Rough figures, taken from calculations and perturbed at random

{"formula": "monoclinic ZrO2", "sg": "P21/c, monoclinic", "case": "Si-F pair (Si_Zr–F_i)", "xc": "approximate HSE06", "remark": "the host may rearrange around Si_Zr–F_i(0); Si_Zr–F_i can rearrange into a lower defect", "acceptor ionization energy (1-/0) [eV]": 1.18}